Machine-learning estimates for materials that may not exist (not simulated directly).

β-Ga$_{1.75}$Al$_{0.25}$O$_3$/β-In$_{0.5}$Al$_{0.5}$GaO$_3$ heterojunction on β-Al$_{0.75}$Ga$_{1.25}$O$_3$(010) by an ML model of a dielectric-dependent hybrid with spin–orbit coupling (remark: this method failed a lab check) => band offset CBM(second layer) − CBM(first layer) -0.44 eV
LaGaO3/Ba0.5Sr0.5TiO3 on La0.5Y0.5Al0.25Sc0.75O3(001) by an ML model of a dielectric-dependent hybrid with spin–orbit coupling (remark: this method failed a lab check) => band offset CBM(second layer) − CBM(first layer) -2.01 eV